Learned estimates of DFT results for materials that may not exist (not simulated directly):

Task: estimate the ML-r2SCAN+rVV10 result for the rhombohedral SrHg2Cd2Te5 (11-20) surface (#160).
Answer: ionization energy 5.2 eV

Q: What does ML-r²SCAN give for the tetragonal Ag4Te6Pb9Se4 (101) surface (#129)?
A: The ionization energy is 4.5 eV.

Q: What does ML-r2SCAN+rVV10 give for the orthorhombic CsGe3SbP2 (010) surface (#26)?
A: The ionization energy is 2.1 eV.

Q: What does ML-r2SCAN+U+rVV10 give for the monoclinic MoAsO4 (001) surface (#14)?
A: The ionization energy is 6.1 eV.

Task: estimate the ML-r2SCAN+rVV10 result for the monoclinic Zn3AlAs3 (100) surface (#10).
Answer: ionization energy 4.8 eV

Q: What does ML-r²SCAN give for the trigonal In2IrO6 (10-10) surface (#150)?
A: The ionization energy is 6.3 eV.

Task: estimate the ML-r²SCAN result for the (1-11) surface of HfZrO4 (P-1).
Answer: ionization energy 6.9 eV

Q: What does ML-r2SCAN+rVV10 give for the monoclinic YTaF8 (010) surface (#7)?
A: The ionization energy is 10.2 eV.

Task: estimate the ML-r2SCAN+rVV10 result for the rhombohedral Na4TaO6 (01-12) surface (#167).
Answer: ionization energy 4.3 eV

Q: What does ML-r2SCAN+rVV10 give for the (10-12) surface of Mn2VS3 (P63/mcm)?
A: The ionization energy is 4.7 eV.

Q: What does ML-r²SCAN give for the monoclinic GeC6P2H18Cl4 (100) surface (#14)?
A: The ionization energy is 6.4 eV.

Task: estimate the ML-r2SCAN+rVV10 result for the rhombohedral Ce4O4I3Br (0001) surface (#148).
Answer: ionization energy 4.3 eV

Q: What does ML-r²SCAN give for the (110) surface of LaOF (F-43m)?
A: The ionization energy is 5.1 eV.

Task: estimate the ML-r²SCAN result for the trigonal YHfSbO6 (0001) surface (#163).
Answer: ionization energy 6.6 eV

Task: estimate the ML-r²SCAN result for the triclinic LuPb2Au5S3O10 (1-10) surface (#2).
Answer: ionization energy 5.8 eV

Q: What does ML-r2SCAN+U+rVV10 give for the tetragonal ZnPtBr4 (110) surface (#132)?
A: The ionization energy is 6.4 eV.